Te(10-10)/LiO(11-20) was studied in ML-r2SCAN+rVV10 with HSE06 band edges, where its barrier height for holes going from the film to the substrate equals 1.8 eV.
Within ML-r2SCAN+rVV10 with HSE06 band edges, ZnF₂(100)/cubic C(110) is found to have a barrier height for holes going from the film to the substrate of -2.7 eV.
Within ML-r2SCAN+rVV10 with HSE06 band edges, Fm-3m YN(100) on Pnma CuSbS2(001) is found to have a barrier height for holes going from the film to the substrate of 0.3 eV.
Within ML-r2SCAN+rVV10 with HSE06 band edges, I4/mcm AgAuF4(112) on R-3m CuRhO2(10-11), fit 2 is found to have a barrier height for holes going from the film to the substrate of -0.5 eV.
PrOBr(001)/SrSiO₃(11-1) was studied in ML-r2SCAN+rVV10 with HSE06 band edges (remark: 4f levels left out), where its barrier height for holes going from the film to the substrate equals 0.7 eV.
Within ML-r2SCAN+rVV10 with HSE06 band edges, CaAgP(10-10)/TeO₃(0001) is found to have a barrier height for holes going from the film to the substrate of 3.4 eV.
Cmcm MgTi2O5(001) on Fm-3m NaF(100), fit 2 was studied in ML-r2SCAN+rVV10 with HSE06 band edges, where its barrier height for holes going from the film to the substrate equals 2.5 eV.
MgSe(100)/LaSF(001), lattice match 2 was studied in ML-r2SCAN+rVV10 with HSE06 band edges, where its barrier height for holes going from the film to the substrate equals 1.2 eV.
trigonal SiO₂(10-10)/OsAl₂(101) was studied in ML-r2SCAN+rVV10 with HSE06 band edges, where its barrier height for holes going from the film to the substrate equals -4.6 eV.
P-3m1 HfS2(0001) on R3c BiAlO3(11-20) was studied in ML-r2SCAN+rVV10 with HSE06 band edges, where its barrier height for holes going from the film to the substrate equals 0.7 eV.
RbLuO₂(10-14)/ZnTiO₃(0001) was studied in ML-r2SCAN+rVV10 with HSE06 band edges, where its barrier height for holes going from the film to the substrate equals 1.2 eV.
Within ML-r2SCAN+rVV10 with HSE06 band edges, C2/c BiVO4(010) on I222 Ag2BaSnS4(001) is found to have a barrier height for holes going from the film to the substrate of -2.5 eV.
Within ML-r2SCAN+rVV10 with HSE06 band edges, Cs₂HgO₂(001)/SiB₃(110) is found to have a barrier height for holes going from the film to the substrate of -0.2 eV.
P21/m ZrSe3(001) on Fm-3m RbH(100) was studied in ML-r2SCAN+rVV10 with HSE06 band edges, where its barrier height for holes going from the film to the substrate equals -0.3 eV.
Sc₂Se₃(001)/K₂MgH₄(001) was studied in ML-r2SCAN+rVV10 with HSE06 band edges, where its barrier height for holes going from the film to the substrate equals 1.1 eV.
Fm-3m BaF2(110) on P42/mbc SeO2(100) was studied in ML-r2SCAN+rVV10 with HSE06 band edges, where its barrier height for holes going from the film to the substrate equals 0.7 eV.
Within ML-r2SCAN+rVV10 with HSE06 band edges, NiF₂(110)/MgH₂(110) is found to have a barrier height for holes going from the film to the substrate of -0.8 eV.
LaSeF(10-10)/monoclinic BiVO₄(11-1) was studied in ML-r2SCAN+rVV10 with HSE06 band edges, where its barrier height for holes going from the film to the substrate equals 1.3 eV.
Within ML-r2SCAN+rVV10 with HSE06 band edges, RuP₂(101)/MgGeP₂(001) is found to have a barrier height for holes going from the film to the substrate of 0.2 eV.
CsHgF₃(100)/Ag₃PS₄(100), lattice match 2 was studied in ML-r2SCAN+rVV10 with HSE06 band edges, where its barrier height for holes going from the film to the substrate equals -0.9 eV.
KF(100)/LaFeO₃(001), lattice match 2 was studied in ML-r2SCAN+rVV10 with HSE06 band edges, where its barrier height for holes going from the film to the substrate equals -3.5 eV.
Within ML-r2SCAN+rVV10 with HSE06 band edges, P63/m PrBr3(10-10) on Pa-3 PtAs2(100) (remark: 4f levels left out) is found to have a barrier height for holes going from the film to the substrate of -2.2 eV.
Within ML-r2SCAN+rVV10 with HSE06 band edges, K₂Pt(111)/CuGaSe₂(103), lattice match 2 is found to have a barrier height for holes going from the film to the substrate of 0.4 eV.
La₂Zr₂O₇(110)/XeIF₇(112) was studied in ML-r2SCAN+rVV10 with HSE06 band edges, where its barrier height for holes going from the film to the substrate equals 2.0 eV.
Within ML-r2SCAN+rVV10 with HSE06 band edges, Fm-3m KBr(100) on Pmc21 ScAlN2(110) [wurtzite (10-10)], fit 3 is found to have a barrier height for holes going from the film to the substrate of -2.1 eV.
CaHCl(001)/AlGa₃N₄(010) [wurtzite (11-20)] was studied in ML-r2SCAN+rVV10 with HSE06 band edges, where its barrier height for holes going from the film to the substrate equals -1.2 eV.
Within ML-r2SCAN+rVV10 with HSE06 band edges, GdTaO₄(010)/Y₂Si₂O₇(110) (remark: 4f levels left out) is found to have a barrier height for holes going from the film to the substrate of -0.2 eV.
AlInN₂(110) [wurtzite (10-10)]/Ba₂ZnSb₂(010) was studied in ML-r2SCAN+rVV10 with HSE06 band edges, where its barrier height for holes going from the film to the substrate equals -1.9 eV.
NaYS₂(0001)/ilmenite-type CaSnO₃(0001) was studied in ML-r2SCAN+rVV10 with HSE06 band edges, where its barrier height for holes going from the film to the substrate equals 1.5 eV.
Within ML-r2SCAN+rVV10 with HSE06 band edges, I4/mmm Ca4P2O(001) on Fm-3m BaTe(100), fit 2 is found to have a barrier height for holes going from the film to the substrate of 0.4 eV.
BaO₂(001)/Li₂Te(110) was studied in ML-r2SCAN+rVV10 with HSE06 band edges, where its barrier height for holes going from the film to the substrate equals -1.4 eV.
Within ML-r2SCAN+rVV10 with HSE06 band edges, SrZn₂P₂(0001)/WSe₂(0001) is found to have a barrier height for holes going from the film to the substrate of 0.4 eV.